Surrogate-model predictions

crystal, theory, remark, interface separation energy [J/m^2]
I4/mcm RbN3(001) on P42/mnm GeO2(100), ML-r2SCAN+rVV10, -, 0.68
Pm-3m VIr3(111) on P-3m1 La2O2Se(0001), ML-r2SCAN+rVV10, this method failed a lab check: work of separation, 1.57
hexagonal YB2(10-11)/tetragonal YB4(001), ML-r2SCAN+rVV10, -, 4.09
cubic Fe(110)/rhombohedral GaF3(01-12), ML-r2SCAN+rVV10, this method failed a lab check: work of separation, 0.97
rhombohedral MoB2(01-12)/tetragonal MnIr(110), ML-r2SCAN+rVV10, -, 4.08
rhombohedral MgTiO3(0001)/orthorhombic SrCaSn(001), ML-r2SCAN+rVV10, -, 1.72
cubic YMg(110)/cubic TiIr3(111), ML-r2SCAN+rVV10, -, 3.73
Pnma ZrGe(110) on Pm-3m SmRh(110), ML-r2SCAN+rVV10, -, 2.49